Machine-learning estimates, not calculations

ML-predicted r2SCAN+rVV10 run on Ag3Sn (001)/SrCaSi (100) interface (remark: this method failed a lab check: work of separation) finished: ideal work of separation = 1.33 J/m2
ML-predicted r2SCAN+rVV10 run on RhSi (110)/cubic CuI (110) interface (remark: this method failed a lab check: work of separation) finished: ideal work of separation = 0.88 J/m2
ML-predicted r2SCAN+rVV10 run on RuO2 (110)/bcc W (110) interface finished: ideal work of separation = 3.9 J/m2
ML-predicted r2SCAN+rVV10 run on rhombohedral Al2O3 (0001)/PtS2 (0001) interface finished: ideal work of separation = 0.48 J/m2